formula  symmetry  case  functional  ionization potential (IP) [eV]
BaCaMg2Zr4N8(012)  I2_12_12_1  -  ML-r²SCAN  3.35
Ba3Al2P4  Pnma  (101) surface  ML-r²SCAN+rVV10  2.92
Bi2Ge2Se5(100)  Pnma  -  ML-r²SCAN+rVV10  5.21
Cu2AsN3(010)  Cc  -  ML-r²SCAN+rVV10  5.34